Surrogate-model predictions for real and hypothetical materials (not calculations).

Calculations on amorphous Ta45Bi29Ti15La11 oxide with ML-r²SCAN+rVV10 (remark: a learned potential made the glass) yield a ρ of 7.53 g cm⁻³.
Calculations on a ScGa/GaN(10-10) stack with ML-r2SCAN yield a specific interfacial energy of 0.07 J m⁻².